Neural-network predictions for real and hypothetical materials (not simulated directly)

compound, theory, remark, hole barrier from the first layer into the second [eV]
Zn0.4375Mg0.5625Te/Hg0.4375Zn0.5625Te on Zn0.125Cd0.875Se(001), ML-HSE06+SOC, this method failed a lab check, -0.67
"InxGa1−xAs (x = 0.3125)/MgS0.3125Se0.4375Te0.25 heterojunction, (001) orientation, at the in-plane lattice constant of Zn0.3125Mg0.6875Se", ML-HSE06+SOC, this method failed a lab check, 1.21
Ge/Si0.65625Ge0.21875Sn0.125 on Si0.75Ge0.25(001), ML-HSE06+SOC, this method failed a lab check, 0.39
"ZnS/ZnS1−xSex (x = 0.3125) heterojunction, (001) orientation, at the in-plane lattice constant of ZnS0.4375Se0.5625", ML-HSE06+SOC, this method failed a lab check, -0.24
"InxGa1−xAs (x = 0.5)/In0.625Al0.1875Ga0.1875As heterojunction, (001) orientation, at the in-plane lattice constant of In0.375Al0.625As", ML-HSE06+SOC, this method failed a lab check, 0.06
"Si1−xGex (x = 0.5)/Si1−xGex (x = 0.65625) heterojunction, (001) orientation, at the in-plane lattice constant of GaAs", ML-HSE06+SOC, this method failed a lab check, -0.09
In0.5625Ga0.4375As/InAs0.625P0.375 on GaAs(110), ML-HSE06+SOC, this method failed a lab check, 0.04
GaAs0.3125Sb0.6875/Zn0.8125Mg0.1875S0.25Se0.75 on GaAs(001), ML-HSE06+SOC, this method failed a lab check, 2.03
"HgxMg1−xS (x = 0.5)/InxAl1−xP (x = 0.6875) heterojunction, (110) orientation, at the in-plane lattice constant of GaAs", ML-HSE06+SOC, this method failed a lab check, -0.78
"AlAs1−xPx (x = 0.8125)/In0.6875Ga0.3125As0.375Sb0.625 heterojunction, (001) orientation, at the in-plane lattice constant of InAs", ML-HSE06+SOC, this method failed a lab check, -0.90
"InxGa1−xAs (x = 0.25)/GaP heterojunction, (110) orientation, at the in-plane lattice constant of GaAs", ML-HSE06+SOC, this method failed a lab check, 0.47
In0.5625Ga0.4375As/AlSb on InAs(001), ML-HSE06+SOC, this method failed a lab check, -0.08
"CdxMg1−xTe (x = 0.1875)/ZnxCd1−xTe (x = 0.5) heterojunction, (110) orientation, at the in-plane lattice constant of CdTe", ML-HSE06+SOC, this method failed a lab check, -0.64
"AlxGa1−xN (x = 0.1875)/InxGa1−xN (x = 0.25) heterojunction, (0001) orientation, at the in-plane lattice constant of Al0.625Ga0.375N", ML-HSE06+SOC, this method failed a lab check, -0.48
"Al0.4375Ga0.5625As0.75P0.25/InxAl1−xAs (x = 0.125) heterojunction, (001) orientation, at the in-plane lattice constant of AlAs0.875Sb0.125", ML-HSE06+SOC, this method failed a lab check, 0.23
In0.125Al0.4375Ga0.4375Sb/Al0.625Ga0.375As0.0625Sb0.9375 on GaSb(110), ML-HSE06+SOC, this method failed a lab check, 0.18
"In0.0625Al0.375Ga0.5625As/MgS heterojunction, (001) orientation, at the in-plane lattice constant of CdS0.5625Se0.4375", ML-HSE06+SOC, this method failed a lab check, 2.22
"In0.125Ga0.875As0.1875Sb0.8125/InAs heterojunction, (110) orientation, at the in-plane lattice constant of InSb", ML-HSE06+SOC, this method failed a lab check, 0.41
"InxGa1−xP (x = 0.75)/AlxGa1−xAs (x = 0.5) heterojunction, (001) orientation, at the in-plane lattice constant of InP", ML-HSE06+SOC, this method failed a lab check, -0.25
"AlAs1−xPx (x = 0.5)/Hg0.3125Zn0.6875S0.5Se0.125Te0.375 heterojunction, (110) orientation, at the in-plane lattice constant of GaAs", ML-HSE06+SOC, this method failed a lab check, -0.39
In0.6875Al0.3125As0.6875P0.3125/Cd0.125Mg0.875Se on InP(001), ML-HSE06+SOC, this method failed a lab check, 1.41
"In0.125Al0.8125Ga0.0625N/In0.25Al0.125Ga0.625N heterojunction, (0001) orientation, at the in-plane lattice constant of ZnO", ML-HSE06+SOC, this method failed a lab check, -0.50
"CdS1−xTex (x = 0.875)/CdxMg1−xTe (x = 0.75) heterojunction, (001) orientation, at the in-plane lattice constant of CdTe", ML-HSE06+SOC, this method failed a lab check, 0.13
"ZnxCd1−xSe (x = 0.1875)/ZnSe1−xTex (x = 0.625) heterojunction, (001) orientation, at the in-plane lattice constant of GaAs", ML-HSE06+SOC, this method failed a lab check, -0.68